Surrogate-model predictions

ML-r²SCAN+rVV10 predicts that WP2(010) with a Cu(111) overlayer has a W_sep of 2.09 J/m².

ML-r²SCAN+rVV10 gives Cmce Bi2TeO6(010) on Cmc21 SrBi2Ta2O9(100) a W_sep of 2.52 J/m².